README: all listed values are machine-learned estimates of what the stated method would give and should not be cited as calculations or measurements. Some random noise has been added.

Entry for a single Pt interstitial at the interface between Nb and Ge (100) (remark: an idealized interface): estimated r2SCAN interfacial dopant segregation energy = about -2.54 eV.
For the segregation energy (energy change on moving the dopant from inside the semiconductor to its most stable interface site) of the Os/Si (100) interface with Sb substituting for Si (remark: an idealized interface), estimated r2SCAN yields -1.2 eV.
Density functional theory with estimated r2SCAN puts the bulk-to-interface segregation energy for the Zr_i defect where Zr5Ge3 meets Si (111) (remark: an idealized interface) at about -2.4 eV.
The dopant segregation energy (positive if the dopant prefers the semiconductor interior to every interface site) that estimated r2SCAN assigns to ScNi2 on Ge (110) with the O_i defect at the interface (remark: an idealized interface) is -1.92 eV.
As for interstitial C placed at the TiCu-on-Si (100) interface (remark: an idealized interface), the interface segregation energy (referenced to the dopant inside the semiconductor, negative if the best interface site attracts it) with estimated r2SCAN comes out at -4.3 eV.
